Estimates, from a fitted model

# ML-estimated Debye temperature θ_D [K]; ML-estimated total thermal conductivity [W/(m K)]; ML-estimated bulk modulus B [GPa]
La0.1Nd1.9Ir2O7 (Fd-3m): 412 3.27 191
SiGe2O6: 445 9.4 53
SiIn: 259 14.9 59
Eu5Re3Ce2: 135 3.98 38.1
Sm3Tb2: 159 6.8 38.3
K3Gd2Sb6Pt7: 175 7.7 71
Pr1.4Li0.6Au3B: 188 14.3 98
Hg2Tl: 74.8 17.2 33.2
Pd2CuS4: 263 4.27 95
NbMnSe (Pbca): 284 5.2 97
AuZrTiN: 353 18.2 184
SnBi4Se7: 174 0.73 44.2
BaMn1.94Co0.06As2: 255 2.09 46.4
BiClSe: 149 0.98 30.0
WB4.158Si0.042: 781 56 277
FeN2Ge2Se2: 286 6.3 54
Pb7Ir2Ti: 145 7.2 64
NiGdSi3 (I4mm): 430 22.3 114
MgCe2N3: 429 5.8 142
Ba2GdCu4O8: 337 3.56 110
Ta5Se4 (I4/m): 254 5.2 105
Er0.25Ti0.75SiPt: 377 3.41 188
Na2SiIn: 248 1.52 28.7
Sn4B4S13: 238 1.58 24.2